Q: What does ML-r²SCAN + spin-orbit coupling give for the rubidium lithium zirconium sulfide Rb2Li2ZrS4 (Pbam)?
A: The spin-splitting energy ΔE (CB) is 0.0 meV.

Q: What does ML-r2SCAN give for the yttrium platinum iodide Y4PtI3 (Pmm2)?
A: The ρ is 6.19 g/cm3.

Q: What does ML-r²SCAN+U+rVV10 give for Pb4Mo2InCrF19 (P-1)?
A: The predicted band-gap deformation potential dE_g/d ln V is 1.47 eV.

Q: What does ML-r2SCAN give for the calcium zinc iridium germanide Ca2ZnIr4Ge3 (P-4m2)?
A: The speed of sound (transverse waves) is 2.12 km/s.

Task: estimate the ML-r2SCAN result for SbEu4B3N6 (Im-3m).
Answer: maximum magnetic moment on an individual atom 6.9 μ_B

Task: estimate the ML-r2SCAN result for the lithium thallium actinium sulfide LiTl2AcS4 (P2/m).
Answer: valence band DOS mass 1.05 m0

Q: What does ML-r2SCAN give for RbGa3Se2O6F6 (P63mc) (at T = 300 K)?
A: The lattice contribution to the thermal conductivity is 1.51 W/m-K.

Task: estimate the ML-r²SCAN shifted to the HSE06 gap result for SO3 (Im-3).
Answer: energy at which direct absorption first reaches 10 per micrometre 8.49 eV

Q: What does ML-r²SCAN+U+rVV10 give for ordered Zn2Mo0.5W0.5F8 (C2/c)?
A: The vibrational free energy at 1000 K is -290 meV atom⁻¹.

Task: estimate the ML-r²SCAN+U+rVV10 result for the rubidium nickel bromide RbNiBr3 (P63/mmc).
Answer: C11 36 GPa

Q: What does ML-r2SCAN give for half-Heusler NiYSb?
A: The largest squared electromechanical coupling coefficient for thickness vibration is 0.60 %.

Q: What does ML-r2SCAN give for the scandium nickel boride Sc2Ni3B4 (Cmce)?
A: The DOS(EF) is 0.422 per eV per atom.